Machine-learning estimates for possibly hypothetical materials:

| Formula | Symmetry | Method | Longitudinal sound velocity v_L [km/s] |
|---|---|---|---|
| cubic Am3ZnO | No. 221 | ML-r²SCAN | 3.09 |
| rhombohedral FrK2Cu3P2 | No. 166 | ML-r2SCAN+rVV10 | 3.32 |